README: all listed values are machine-learned estimates of what the stated method would give and should not be cited as calculations or measurements. Some random noise has been added.

Turning to As on Al's site next to Te on O's site in α-Al2O3 (R-3c), the surrogate DFT-HSE06 E_bind (neutral pair from neutral constituents, isolated defects minus complex) amounts to about 1.39 eV.
The relaxed work of separation obtained with surrogate DFT-r2SCAN for the interface between Ti(0001) and HfC(001) containing P at 0.87 monolayer coverage (remark: not checked against measurements) is 1.3 J/m^2.
Surrogate DFT-r2SCAN predicts the relaxed separation energy per unit area for Be(0001)/B-terminated NbB2(0001) with 8.6 atoms/nm² of Mg between film and substrate (remark: not checked against measurements) to be 1.92 J/m^2.
The entry for Mn on Ti's site next to interstitial Al in anatase TiO2 (I41/amd) records the surrogate DFT-HSE06 E_bind (energy released on pairing) for neutral defects as 3.8 eV.
Next is Zn on B's site next to Zr on B's site in zinc-blende BAs, where surrogate DFT-HSE06 puts the binding energy (neutral pair from neutral constituents, energy released on pairing) at 2.05 eV.
Evaluating the segregation energy per dopant atom for one B atom in place of a host Si atom located at the Si(111)/VRh3 (relaxed from COD 1523066) boundary (remark: an idealized interface) with surrogate DFT-r2SCAN gives -0.7 eV.
We report the surrogate r2SCAN+rVV10 work of separation after relaxation for the Pt(111)/O-terminated PtCoO2(0001) stack with S at an areal density of 4.2 nm^-2 between the layers (remark: this method has passed no lab check, and failed one on pairs that react) as 0.38 J/m^2.
The short answer is that the surrogate DFT-HSE06 binding energy E_b (positive means attraction) for neutral defects for a Co-on-Ge substitution neighboring an Y-on-Si substitution in zinc-blende SiGe (ordered alloy structure) is 1.9 eV.
For B-terminated NbB2(0001) coated with Os(0001), with Al at a coverage of 1/4 ML at the boundary (remark: this method has passed no lab check, and failed one on pairs that react), the surrogate r2SCAN+rVV10 relaxed adhesion energy (work per area to split the interface, minimized over which surface keeps the impurity) is 2.19 J/m^2.
The surrogate DFT-r2SCAN functional places the work of adhesion (energy per area to part the interface into relaxed surfaces, leaving the impurity where the energy is lower) for the Mo(110)-on-LaAlO3(10-10) interface carrying O at 2/3 monolayer coverage (remark: not checked against measurements) at 0.6 J/m^2.
For a system consisting of Te-site As adjacent to Te-site C in cubic CdTe, the surrogate DFT-HSE06 binding energy (neutral defects, isolated defects minus complex) is 0.28 eV.
